Throughout this document, values are a machine-learned model's estimates of what the named functional would produce, not calculations or measurements. Some random noise has been added.

The ML-estimated HSE number for the binding energy (positive if they attract) (between neutral defects) of Li on Ti's site next to Mo on Ti's site in anatase TiO2 (I41/amd) is 2.2 eV.
Our ML-estimated HSE estimate of the complex binding energy (neutral defects, energy released on pairing) for Cu on La's site next to N on O's site in rhombohedral LaAlO3 (R-3c) is 0.42 eV.
The predicted complex binding energy for neutral defects (isolated defects minus complex) for a defect pair of W in an interstitial position and an Y-on-Ga substitution in beta-gallium oxide (C2/m, No. 12), using ML-estimated HSE, is about 0.9 eV.
Our ML-estimated HSE estimate of the binding energy of the complex (neutral defects, energy cost of separating the pair) for the S–H complex (S_Te–H_i) in zinc telluride ZnTe is 0.8 eV.
Modelling Ti_i–Bi_O in ordered Hf0.5Zr0.5O2 (#7, an ordered alloy) with ML-estimated HSE, one finds that the binding energy Eb (positive if bound) for neutral pair from neutral constituents is 2.9 eV.
In this work, the binding energy (positive if they attract) (between neutral defects) for Au on Zn's site next to P on O's site in wurtzite ZnO (P63mc) at the ML-estimated HSE level is about 1.7 eV.
The ML-estimated HSE binding energy (neutral defects, positive if bound) for the Ti interstitial complexed with an In-for-Si substitution in zinc-blende carborundum is 2.4 eV.
Within ML-estimated HSE, the binding energy E_b for neutral defects (isolated defects minus complex) for the V_B-Mg_B complex in cubic boron monoarsenide (No. 216) comes to 1.65 eV.
For the complex formed by interstitial S and interstitial Zn in zinc-blende gallium(III) phosphide, ML-estimated HSE gives the pair binding energy for neutral defects (positive if bound) as 2.13 eV.
Going by ML-estimated HSE, the binding energy (positive if they attract) (between neutral defects) for the Si_Zr–v_Hf center in ordered Hf0.5Zr0.5O2 (Pc, compositionally ordered alloy) should be 0.4 eV.
The binding energy (positive if they attract) (between neutral defects) obtained with ML-estimated HSE for interstitial N next to interstitial Ni in β-Ga2O3 (C2/m) is about 4.21 eV.
If ML-estimated HSE is used for the H_S-Pt_i complex in 2H-MoS2 (P6_3/mmc), the resulting complex binding energy for neutral pair from neutral constituents (energy released on pairing) is 1.71 eV.
For a complex of O-site F and La-site Cr in hexagonal lanthanum sesquioxide (P3̄m1), the pair binding energy (neutral defects, positive if bound) at the ML-estimated HSE level of theory is 0.3 eV.
